Task: estimate the ML-r2SCAN meta-GGA result for Ir4InB4 (space group P42/n).
Answer: estimated band gap 0.00 eV

Task: estimate the ML-r2SCAN meta-GGA result for CaLa2YCo8B8 (space group P4/mmm).
Answer: estimated band gap 0.00 eV

Task: estimate the ML-r2SCAN meta-GGA result for Ta2NbSe4 (space group C2/m).
Answer: estimated band gap 0.00 eV

Q: What does ML-r2SCAN meta-GGA give for LiSc4Zn9Bi6Pd3 (space group Immm)?
A: The estimated band gap is 0.00 eV.

Q: What does ML-r2SCAN+rVV10 give for Sr3Sn4As6 (space group P2_1/m)?
A: The estimated band gap is 0.43 eV.

Q: What does ML-r2SCAN meta-GGA give for CaAlGe5 (space group P-3m1)?
A: The estimated band gap is 0.00 eV.

Task: estimate the ML-r2SCAN meta-GGA result for Sc3Co2Rh (space group P4/mmm).
Answer: estimated band gap 0.00 eV

Q: What does ML-r2SCAN meta-GGA give for ScPdSi2 (space group Fmmm)?
A: The estimated band gap is 0.00 eV.

Q: What does ML-r2SCAN meta-GGA give for La6Pt4Ag (space group Cmcm)?
A: The estimated band gap is 0.00 eV.

Task: estimate the ML-r2SCAN+U result for AgMo2(PO4)3 (space group C2/m).
Answer: estimated band gap 1.38 eV

Task: estimate the ML-r2SCAN meta-GGA result for Mg3Au4In7 (space group C2/m).
Answer: estimated band gap 0.00 eV

Task: estimate the ML-r2SCAN meta-GGA result for Mn4Fe3S7 (space group P6_3).
Answer: estimated band gap 0.31 eV

Task: estimate the ML-r2SCAN+U result for AgMn2AlO6 (space group C2/c).
Answer: estimated band gap 1.24 eV

Task: estimate the ML-r2SCAN meta-GGA result for Sc5Ir3 (space group P4/mmm).
Answer: estimated band gap 0.00 eV

Task: estimate the ML-r2SCAN meta-GGA result for BiPtO4 (space group R-3).
Answer: estimated band gap 0.00 eV

Task: estimate the ML-r2SCANh result for SiCoO3 (space group R3).
Answer: estimated band gap 3.36 eV

Q: What does ML-DFT (PBEsol) give for Ca3AlN (space group Pm-3m)?
A: The estimated band gap is 0.00 eV.

Task: estimate the ML-r2SCAN+rVV10 result for Se11S (space group C2).
Answer: estimated band gap 1.20 eV

Task: estimate the ML-r2SCAN+rVV10 result for NaTlO2 (space group R-3m).
Answer: estimated band gap 1.08 eV

Task: estimate the ML-r2SCAN meta-GGA result for Ba6SnPd8Au3 (space group C2/m).
Answer: estimated band gap 0.00 eV

Q: What does ML-r2SCAN+rVV10 give for Sc9As5O5 (space group P4/n)?
A: The estimated band gap is 0.00 eV.

Q: What does ML-r2SCAN meta-GGA give for ZrScAg4GeAu2 (space group P-3m1)?
A: The estimated band gap is 0.00 eV.

Task: estimate the ML-r2SCAN meta-GGA result for ZnSr2WO6 (space group P21/c).
Answer: estimated band gap 3.49 eV

Task: estimate the ML-r2SCAN meta-GGA result for Rb2Pb4O7 (space group P-1).
Answer: estimated band gap 1.43 eV